Neural-network predictions

K3Zn2MnCl9 (space group P-3m1) / ML-DFT-HSE06 / predicted band gap 3.57 eV
SrAcCr2F8 (space group P-1) / ML-DFT-HSE06 / predicted band gap 2.72 eV
BO3RbSr (space group P-6) / ML-DD-r²SCANH / predicted band gap 6.95 eV
CaCs4K2O7Pt2 (space group I-4m2) / ML-DFT-HSE06 / predicted band gap 1.58 eV
CaMgO4Zn2 (space group I-42m) / ML-DFT-HSE06 / predicted band gap 3.60 eV
CuCd2AlSe4 (space group I-42m) / ML-GW (G0W0 from r²SCAN) / predicted band gap 1.38 eV
C4NbScTi2 (space group P2/m) / ML-DFT-HSE06 / predicted band gap 0.00 eV
BiMnO6Ta (space group P42nm) / ML-DFT-HSE06 / predicted band gap 1.53 eV
K3H2Br (space group P-3m1) / ML-DFT-HSE06 / predicted band gap 4.52 eV
As4O2Se3Te (space group R3) / ML-GW (G0W0 from r²SCAN) / predicted band gap 1.80 eV
Cs4F5Tl (space group I4) / ML-DFT-HSE06 / predicted band gap 5.70 eV
Al3F12MgNO (space group P-3m1) / ML-DFT-HSE06 / predicted band gap 4.14 eV
I4RbY (space group P2/c) / ML-DFT-HSE06 / predicted band gap 4.06 eV
BrF3Re (space group P-1) / ML-DFT-HSE06 / predicted band gap 2.52 eV
Sb2SnZn (space group P-4m2) / ML-DFT-HSE06 / predicted band gap 0.11 eV
As4CdIn4O (space group P1) / ML-GW (G0W0 from r²SCAN) / predicted band gap 0.34 eV
NaW2SbO8 (space group C2) / ML-GW (G0W0 from r²SCAN) / predicted band gap 4.58 eV
LaSe8Zr4 (space group R-3m) / ML-DFT-HSE06 / predicted band gap 0.00 eV
ScIn7N8 (space group Cm) / ML-DFT-HSE06 / predicted band gap 1.35 eV
As2BiO8Rb3 (space group P-3m1) / ML-DFT-HSE06 / predicted band gap 4.34 eV
C7H15BrN2O (space group P21) / ML-DFT-HSE06 / predicted band gap 6.16 eV
CuHgGaS3 (space group Cc) / ML-DFT-HSE06 / predicted band gap 1.16 eV
Br6CaKSb (space group P312) / ML-DFT-HSE06 / predicted band gap 3.84 eV
Eu2FKO10Si4 (space group P21/c) / ML-DFT-HSE06 / predicted band gap 2.33 eV
Be2GeN4Zr (space group I-42m) / ML-DD-r²SCANH with spin-orbit coupling / predicted band gap 4.39 eV
InO6RuSr2 (space group P-3m1) / ML-DFT-HSE06 / predicted band gap 2.57 eV
Ag6AlGa5 (space group R3) / ML-DFT-HSE06 / predicted band gap 0.00 eV
AmBa2O6Pa (space group R-3m) / an ML model of an optimally tuned hybrid / predicted band gap 3.01 eV
Be4N4Zr (space group P2/c) / ML-DFT-HSE06 / predicted band gap 2.89 eV
Al9O16P (space group P21) / ML-G0W0 with spin-orbit coupling / predicted band gap 8.24 eV
HfIr4O24Sr8Zr3 (space group P2/m) / ML-DFT-HSE06 / predicted band gap 0.37 eV
F5FeHg (space group P21/c) / ML-DFT-HSE06 / predicted band gap 4.14 eV